Estimates, from a fitted model

ML-estimated elastic constant C11 [gigapascals]:
LuFe2B2C = 318
Ti0.31Ni1.69 = 275
Rb2CaBr4 = 36.6
Al0.8Co4.74Ni1.58W0.88 = 298